{"compound": "Li(110) on SrF2(110) (fluorite structure)", "method": "ML-r²SCAN+rVV10", "interfacial spacing d [Å]": 2.17}
{"compound": "AlAs0.5P0.5/In0.375Ga0.625As0.625P0.375 heterostructure (substrate: GaAs(001))", "method": "ML-HSE06 with spin–orbit coupling", "predicted band gap E_g of In0.375Ga0.625As0.625P0.375 [eV]": 1.25}
{"compound": "Ni3GaSc4", "space_group": "R-3m", "method": "ML-r2SCAN", "absorptive part of the interband relative permittivity at 1 eV": 15.4}
{"compound": "SnHo3LiS7", "space_group": "P6_3", "method": "ML-DD-r²SCANH", "remark": "4f levels left out", "excess of the smallest direct bandgap over the fundamental bandgap at the DD-r2SCANH level [eV]": 0.025}
{"compound": "Mo2InLuN6", "space_group": "Ama2", "method": "ML-r2SCAN", "refractive index n": 2.78}
{"compound": "ZnCoB", "space_group": "Cmcm", "method": "ML-r2SCAN", "resistivity × MFP, worst axis [×10⁻¹⁶ Ω m²]": 34.6}
{"compound": "calcium fluosilicate", "space_group": "P-31c", "method": "ML-r2SCAN", "SOC-corrected formation energy [eV per atom]": -3.73}
{"compound": "AlCdAsTe", "space_group": "R3m", "method": "ML-r²SCAN+rVV10 and r²SCAN", "largest energy harvesting figure of merit e_31,f²/ε [GPa]": 0.04}